Surrogate-model predictions

Crystal, Theory, Remark, W_sep [J m-2]
Au(111)/CaMoO₄(101) stack, estimated r2SCAN+rVV10, this method failed a lab check: work of separation, 0.57
HfB₂(0001)/LaGaO₃(001) stack, estimated r2SCAN+rVV10, this method failed a lab check: work of separation, 3.62
Nb₂AlC(0001)/Pt₂Si(112) stack, estimated r2SCAN+rVV10, -, 4.61
Rh(001) on Co-ended CoSi(111) (FeSi structure), estimated r2SCAN+rVV10, "this method has passed no lab check, and failed one on pairs that react", 4.6
MoSe₂(0001)/BiNbO₄(010) stack, estimated r2SCAN+rVV10, -, 0.27
R-3m KLaTe2(10-14) on Ia-3 AgSbF6(100), estimated r2SCAN+rVV10, -, 0.93
ScAs(100)/VN(100) stack, estimated r2SCAN+rVV10, -, 1.17
NiAl(111)/Ta₂Se(001) stack, estimated r2SCAN+rVV10, -, 1.26
LaZn(110)/PrPt₂(111) stack, estimated r2SCAN+rVV10, -, 2.66
Mo₃Ge(100)/VP(101̄0) stack, estimated r2SCAN+rVV10, -, 3.32
Fd-3m LuRh2(111) on Fd-3m Fe3O4(111), estimated r2SCAN+rVV10, -, 3.27
Nb₂C(100)/TaGe₂(101̄1) stack, estimated r2SCAN+rVV10, -, 4.03
TbAs(100)/Ba₃TiS₅(001) stack, estimated r2SCAN+rVV10, this method failed a lab check: work of separation, 0.7
TiAl(110)/Ti(0001) stack, estimated r2SCAN+rVV10, -, 3.86
Cu₆Sn₅(100)/Ti₅Se₄(100) stack, estimated r2SCAN+rVV10, -, 0.89
BaNbO₃(110)/Zn(0001) stack, estimated r2SCAN+rVV10, -, 0.74
Zr₃Al₃C₅(0001)/YB₂(112̄0) stack, estimated r2SCAN+rVV10, -, 2.75
P-3m1 Ta2C(01-11) on I4/mcm W5Si3(101), estimated r2SCAN+rVV10, -, 4.79
SrTl(111)/YOF(0001) stack, estimated r2SCAN+rVV10, this method failed a lab check: work of separation, 0.54
Rh(100)/CoSi(100) stack, estimated r2SCAN+rVV10, -, 4.55
Fm-3m NaCl(100) on Fm-3m ScN(100), estimated r2SCAN+rVV10, -, 0.34
CuGaS₂(103)/FeAs₂(010) stack, estimated r2SCAN+rVV10, -, 1.02
TbZn(100)/PdCoO₂(011̄2) stack, estimated r2SCAN+rVV10, -, 3.81
BaSiN₂(010)/MgBe₂N₂(101̄1) stack, estimated r2SCAN+rVV10, -, 0.26
Pm-3m Ti3AlC(111) on Pm-3m Cu3Au(111), estimated r2SCAN+rVV10, -, 3.58
P4/mmm TiAl(001) on Cmc21 Mg2PN3(100), estimated r2SCAN+rVV10, this method failed a lab check: work of separation, 2.04
HfW₂(110)/Co₂MnSn(110) stack, estimated r2SCAN+rVV10, -, 4.37
Cmcm ZrSi2(001) on P63/mmc Tb(10-10), estimated r2SCAN+rVV10, -, 2.99
I-4 Ni3P(110) on Fm-3m NaI(110), estimated r2SCAN+rVV10, this method failed a lab check: work of separation, 0.64
Cu₂S(101)/CdTe(110) stack, estimated r2SCAN+rVV10, -, 0.41
Rh(110)/RbTbS₂(101̄4) stack, estimated r2SCAN+rVV10, this method failed a lab check: work of separation, 1.81
BaBr₂(001)/GaF₃(0001) stack, estimated r2SCAN+rVV10, -, 0.89